Estimates, from a fitted model

# ML-estimated forbidden gap [eV]; ML-estimated room-temperature thermal conductivity [W/(cm K)]
BaPS: 1.83, 0.0141
Al0.45Cd0.19Sb0.81Te0.55: 1.01, 0.0141
HfS1.87Se0.13: 1.75, 0.0480
CsNaCdIn2Se5: 2.25, 0.0065
K0.53Cs0.47Cl: 8.21, 0.0143
K3YC3O9: 6.41, 0.0159
Ge0.15Hf0.85Se2: 1.04, 0.0178
Ag2ZnSn0.39Ge0.61S4: 2.24, 0.0062
Ca0.1NbCu0.9O3: 1.84, 0.0162
AlZn2Fe3O8: 2.05, 0.059
K16Pm2S2Cl4O11: 3.41, 0.0109
Ba2LaBr2F5: 6.75, 0.0137
Ba0.27Tl0.73Ni2Se3: 0.43, 0.0250
Tl2Gd2Ce2Se9: 1.00, 0.0072
Al0.59Ga0.41As: 2.13, 0.175
Nb6AsSb3O25: 3.58, 0.0294
Sr2MgSb2: 1.20, 0.0115
tetragonal Lu0.45Dy0.55VO4 (I4_1/amd): 3.63, 0.068
KAl3P4O14: 7.59, 0.0310
tetragonal Co0.92Mg0.08O2 (P4_2/mnm): 0.76, 0.126
monoclinic NaMn0.6Rh0.4Si2O6 (C2/c): 2.47, 0.0329
Li2FeSiSe4: 1.88, 0.0194
Cu3NbS2.5Se1.5: 2.29, 0.0284
Cd0.97Al0.03O: 2.64, 0.063
KAlSnS4: 2.92, 0.0131
BaIn2SiS6: 3.10, 0.0077
cubic Cs2Sn0.97In0.03F5.97 (Fm-3m): 7.61, 0.0146
K2Cd2.9Mg0.1Te4: 2.20, 0.0059
B5.4Rh0.6O: 2.33, 0.232
Dy1.9Sm0.1Ir2O7: 0.30, 0.0379
CuSiRhS4: 1.32, 0.0239
B5CdNa3O10: 3.31, 0.0223